Estimates, from a fitted model

compound | ML-estimated energy gap [eV]
AlBiSeBr0.12Cl3.88 = 2.4
K3Tm2Cu4Br13 = 3.2
orthorhombic Fe2TiF8 (Pnnm, orthorhombic) = 3.0
Cd0.25Zn0.75HgS2 = 1.6
In0.32Ga0.68As0.4Sb0.6 = 0.53
KCu2SbSe3 = 1.4
KTaMoO6 = 3.3
Hg3AsS3.6Se0.4Cl = 2.3
BaSnSi2.25Ge0.75O9 = 5.4
LiNaSi5O11 = 7.5
InGe0.92Si0.08Te3 = 0.9
Ca2VFeO6 = 1.7
CsCd4Ga5Te11.52Se0.48 = 1.7
OReSe = 1.0
La3Zr3VO13 = 3.2
NaGeAuS3 = 2.5
Br0.4I1.6OOs = 0.65
Na2MnP2S6 = 2.7
ScLiTe2 = 1.2
Lu2ZnAg2Se5 = 1.7
Rb5Cs6Y3In2I26 = 2.9
RbSr4In5Se12 = 2.2
Ca0.61Sn0.39Se = 1.5
Bi1.67Sb0.33YO4I = 2.0
Ag2Li4S3 = 2.7
GaAs0.9Bi0.1 = 0.8
KCuP0.92Ta0.08Se3 = 1.8
TeCl2 = 2.3
Sr0.97Ba0.03ScCuS3 = 2.2
CaMg2P2 = 2.1
SnSb0.69Bi1.31Te4 = 0.22
Ba2As1.46Sb0.54S5 = 1.9